Estimates for ideal, clean interfaces

## tetragonal praseodymium oxychloride (001) deposited on orthorhombic potassium peroxide (010)
estimated r2SCAN+rVV10 results
W_sep: 0.24 J/m²

## Pm-3m Sc3InN(100) on P63/mmc Mg(10-10)
estimated r2SCAN+rVV10 results
W_sep: 1.69 J/m²

## hexagonal magnesium (0001) deposited on orthorhombic barium bromide (001)
estimated r2SCAN+rVV10 results
remark: this method failed a lab check: work of separation
W_sep: 0.28 J/m²

## orthorhombic Bi2GeO5 (100) deposited on hexagonal zinc oxide (11-20)
estimated r2SCAN+rVV10 results
W_sep: 2.14 J/m²

## P-31c Ti3O(10-10) on Pmmn Ag3Sn(100)
estimated r2SCAN+rVV10 results
W_sep: 2.45 J/m²

## D03 LaMg3 (110) deposited on CsCl-type HoHg (110)
estimated r2SCAN+rVV10 results
W_sep: 2.02 J/m²

## cubic Mo3Ga (111) deposited on α-ThSiO4 (100)
estimated r2SCAN+rVV10 results
remark: this method failed a lab check: work of separation
W_sep: 1.57 J/m²

## Fm-3m Pt(110) on P3121 AlAsO4(01-12)
estimated r2SCAN+rVV10 results
remark: this method failed a lab check: work of separation
W_sep: 1.56 J/m²